ML-r2SCAN+rVV10 with HSE06 band edges predicts that orthorhombic KCuO2(110) on a tetragonal Sr2ZnN2(001) substrate has a valence band discontinuity ΔE_v (positive if higher in KCuO2) of -2.4 eV.
ML-r2SCAN+U and HSE06 predicts that CoSb3P6O24 (R3, rhombohedral) has an electronic part of the relative permittivity (ε_el) of 2.9.